Machine-learning estimates, not calculations

We ran ML-predicted r2SCAN+rVV10 on the P2<sub>1</sub>/m TaS<sub>3</sub>(10-2)/P4<sub>1</sub>32 Mo<sub>3</sub>Al<sub>2</sub>C(100) interface and found that its separation work is 1.65 J/m2.
We ran ML-predicted r2SCAN+rVV10 on the P6<sub>3</sub>/mmc Ru(0001)/P6<sub>3</sub>/mmc Ti<sub>2</sub>AlC(0001) interface and found that its separation work is 5.58 J/m2.
We ran ML-predicted r2SCAN+rVV10 on the Fm-3m HgPo(100)/Fm-3m ScAs(100) interface and found that its separation work is 0.78 J/m2.
We ran ML-predicted r2SCAN+rVV10 on the Immm Nb<sub>3</sub>B<sub>4</sub>(001)/P-42<sub>1</sub>m BaS<sub>3</sub>(001) interface (remark: this method failed a lab check: work of separation) and found that its separation work is 3.11 J/m2.
When P-421c Pd4Se(001) on C2/m CoGe(100) is calculated with ML-predicted r2SCAN+rVV10, the separation work is 3.62 J/m2.
We ran ML-predicted r2SCAN+rVV10 on the I4/mcm Zr<sub>2</sub>Ni(110)/Pnma Sr<sub>2</sub>Ge(100) interface (remark: this method failed a lab check: work of separation) and found that its separation work is 1.83 J/m2.
When the P6<sub>3</sub>/mcm Hf<sub>5</sub>Ge<sub>3</sub>(10-10)/Pa-3 CuS<sub>2</sub>(100) interface is calculated with ML-predicted r2SCAN+rVV10, the separation work is 4.07 J/m2.
When the R-3m PdCoO<sub>2</sub>(01-12)/R-3c Ni<sub>3</sub>C(01-12) interface is calculated with ML-predicted r2SCAN+rVV10, the separation work is 2.66 J/m2.
We ran ML-predicted r2SCAN+rVV10 on the F-43m InP(100)/Fd-3m CoCr<sub>2</sub>O<sub>4</sub>(100) interface and found that its separation work is 2.35 J/m2.
When the P4/nmm SnO(001)/Fm-3m AgBr(100) interface is calculated with ML-predicted r2SCAN+rVV10, the separation work is 0.52 J/m2.
When the P-3m1 TiTe<sub>2</sub>(0001)/Pm-3m ScRh<sub>3</sub>(100) interface is calculated with ML-predicted r2SCAN+rVV10, the separation work is 1.9 J/m2.
When the P6/mmm TaB<sub>2</sub>(10-12)/C2/m In<sub>2</sub>Si<sub>2</sub>O<sub>7</sub>(010) interface is calculated with ML-predicted r2SCAN+rVV10 (remark: this method failed a lab check: work of separation), the separation work is 2.98 J/m2.